Ta$_{3}$W/Al$_{2}$O$_{3}$ interface by ML-r²SCAN (remark: a learned potential made the glass) → ideal work of separation with unrelaxed surfaces 3.08 J/m2